All results below come from a machine-learned surrogate that estimates what the named method would give; none is a calculation or measurement. Some random noise has been added.

Using ML-r2SCAN meta-GGA, we find that the segregation energy (energy change on moving the dopant from inside the semiconductor to its most stable interface site) for the Co_i defect in the interfacial region of La/Ge(110) (remark: an idealized interface) is -2.08 eV.
For a system consisting of interstitial Zr where amorphous HfO2 meets Si3Ge(001) (remark: an idealized interface; a learned potential made the glass), the ML-r2SCAN meta-GGA segregation energy (negative when the best interface site is more stable than a site inside the semiconductor) is -1.37 eV.
The predicted interfacial segregation energy for F at an interstitial site located at the Ge(100)/amorphous SiO2 boundary (remark: an idealized interface; a learned potential made the glass), using ML-r2SCAN meta-GGA, is -1.9 eV.
The predicted segregation energy for Zn at a site normally held by Ge at the interface of Ca5Si3 (relaxed from COD 1525743) on Ge(100) (remark: an idealized interface), using ML-r2SCAN meta-GGA, is -1.0 eV.
For interstitial O placed at the ScRh3-on-Si(110) interface (remark: an idealized interface), the interface segregation energy (lowest-energy interface site minus semiconductor bulk site) expected from ML-r2SCAN meta-GGA is -0.5 eV.
In the ML-r2SCAN meta-GGA description of an interface between YCu5 and Si(100) containing a substitutional Sb atom (remark: an idealized interface), the interface segregation energy is about -1.3 eV.
The bulk-to-interface transfer energy (dopant energy at the best interface site minus that in the semiconductor) obtained with ML-r2SCAN meta-GGA for interstitial W at the boundary between Ge(100) and a film of amorphous TiO2 (remark: an idealized interface; a learned potential made the glass) is -2.50 eV.
The ML-r2SCAN meta-GGA dopant segregation energy (best interface site relative to the semiconductor interior, negative if the interface is preferred) for one Pt atom in an interstitial position in the interfacial region of LaPd3/Si(100) (remark: an idealized interface) is -2.5 eV.
Result for an interface between Na (bcc) and Si(110) containing interstitial Cr (remark: an idealized interface), ML-r2SCAN meta-GGA level, interfacial segregation energy: about -1.7 eV.
This section concerns the Nb interstitial at the buried interface of RhO2-covered SiGe(100) (remark: an idealized interface), whose interfacial segregation energy (energy at the preferred interface site, taking the semiconductor interior as zero) in ML-r2SCAN meta-GGA is -3.63 eV.
Property: solute segregation energy (energy with the dopant at its preferred interface site less that with it in the semiconductor); system: an interface between Au and Ge(100) containing S at an interstitial site (remark: an idealized interface); ML-r2SCAN meta-GGA value: -1.1 eV.
For the Os/Si(111) heterointerface hosting a single Ge atom replacing Si (remark: an idealized interface), the ML-r2SCAN meta-GGA dopant segregation energy is 0.5 eV.
For a single Sc interstitial at the Si(111) face beneath a layer of MoNi4 (relaxed from COD 1523776) (remark: an idealized interface), the segregation energy (energy change on moving the dopant from inside the semiconductor to its most stable interface site) at the ML-r2SCAN meta-GGA level of theory is -3.9 eV.
When the ScPd (relaxed from COD 1523179)/Ge(100) interface with interstitial W (remark: an idealized interface) is treated with ML-r2SCAN meta-GGA, the segregation energy (final minus initial energy as the dopant leaves the semiconductor interior for the best interface site) is -2.74 eV.
